Estimates for ideal, clean interfaces

estimated r2SCAN+rVV10 predicts that AgTcO₄(001) deposited on CaO₂(001) has a work of separation of 0.48 J/m².

estimated r2SCAN+rVV10 predicts that hexagonal NbN(10-11) deposited on MnIr(112) has a work of separation of 4.19 J/m².

estimated r2SCAN+rVV10 gives P-3m1 Sc2C(0001) on P-3m1 Mg3Sb2(0001) (remark: this method failed a lab check: work of separation) a work of separation of 1.74 J/m².

estimated r2SCAN+rVV10 predicts that Pm-3m AuZn(110) on Pm-3m FeRh(111) has a work of separation of 2.82 J/m².

estimated r2SCAN+rVV10 gives Ca(111) deposited on RbTmO₂(10-11) (remark: this method failed a lab check: work of separation) a work of separation of 0.96 J/m².

estimated r2SCAN+rVV10 gives ZrNi₃(10-11) deposited on FeSi₂(110) (remark: this method failed a lab check: work of separation) a work of separation of 4.59 J/m².

estimated r2SCAN+rVV10 predicts that SrGa₄(103) deposited on WB(112) has a work of separation of 2.26 J/m².

estimated r2SCAN+rVV10 predicts that Ag₂MoO₄(111) deposited on CaF₂(111) has a work of separation of 0.51 J/m².

estimated r2SCAN+rVV10 gives P-6m2 MoP(10-11) on P63/mmc Tc(0001) a work of separation of 4.44 J/m².

estimated r2SCAN+rVV10 predicts that HfRu(111) deposited on CoGe₂(111) has a work of separation of 3.87 J/m².

estimated r2SCAN+rVV10 predicts that P6/mmm NbAu2(11-20) on Pm-3m SrTiO3(100) (remark: this method failed a lab check: work of separation) has a work of separation of 2.12 J/m².

estimated r2SCAN+rVV10 predicts that cubic La(100) deposited on ScS(100) has a work of separation of 1.66 J/m².

estimated r2SCAN+rVV10 gives CoSn₂(101) deposited on Ba₂ZnN₂(001) (remark: this method failed a lab check: work of separation) a work of separation of 0.99 J/m².

estimated r2SCAN+rVV10 gives FePt(101) deposited on Al₂Ge₂O₇(110) (remark: this method failed a lab check: work of separation) a work of separation of 0.89 J/m².

estimated r2SCAN+rVV10 predicts that Ta₅B₆(010) deposited on TaRu(110) has a work of separation of 6.13 J/m².

estimated r2SCAN+rVV10 gives MoC(10-10) deposited on V₃B₄(110) a work of separation of 4.69 J/m².

estimated r2SCAN+rVV10 predicts that Bi(01-12) deposited on RbBr(110) (remark: this method failed a lab check: work of separation) has a work of separation of 0.22 J/m².

estimated r2SCAN+rVV10 predicts that BaMoO₃(110) deposited on Hf(10-11) has a work of separation of 3.19 J/m².

estimated r2SCAN+rVV10 gives the Cd(0001)/corundum-type In₂O₃(0001) interface (remark: this method failed a lab check: a work of adhesion's change between two substrates) a work of separation of 1.14 J/m².

estimated r2SCAN+rVV10 gives Pnma Cr3C2(100) on F-43m ZnS(110) (remark: this method failed a lab check: work of separation) a work of separation of 2.32 J/m².

estimated r2SCAN+rVV10 predicts that LaNi₂(111) deposited on SrSb₂O₆(11-20) (remark: this method failed a lab check: work of separation) has a work of separation of 3.04 J/m².

estimated r2SCAN+rVV10 gives the Be(0001)/Nb₂C(01−11) interface (remark: this method has passed no lab check, and failed one on pairs that react) a work of separation of 3.62 J/m².

estimated r2SCAN+rVV10 predicts that Fd-3m Ge(111) on I4/mmm Sr2ZnN2(110) has a work of separation of 1.53 J/m².

estimated r2SCAN+rVV10 gives Cmcm SrSn(001) on I4/m Zr5Te4(110) a work of separation of 0.8 J/m².

estimated r2SCAN+rVV10 gives Zr₃O(10-11) deposited on NiGe(011) a work of separation of 3.38 J/m².

estimated r2SCAN+rVV10 predicts that MgTe(10-10) deposited on KCl(100) has a work of separation of 0.32 J/m².

estimated r2SCAN+rVV10 predicts that Be(10-10) deposited on SiC(100) [F-43m] (remark: this method failed a lab check: work of separation) has a work of separation of 4.36 J/m².

estimated r2SCAN+rVV10 predicts that VS₄(11-1) deposited on RbHoS₂(10-14) has a work of separation of 0.34 J/m².

estimated r2SCAN+rVV10 predicts that Ti₃InN(111) deposited on Ga(001) has a work of separation of 2.79 J/m².

estimated r2SCAN+rVV10 gives VNi₃(112) deposited on RuAl₂(111) (remark: this method failed a lab check: work of separation) a work of separation of 3.69 J/m².

estimated r2SCAN+rVV10 gives V(100) deposited on KLuS₂(10-14) (remark: this method failed a lab check: work of separation) a work of separation of 1.05 J/m².

estimated r2SCAN+rVV10 gives P63/mmc Hf(10-11) on F-43m LiZnP(110) (remark: this method failed a lab check: work of separation) a work of separation of 2.35 J/m².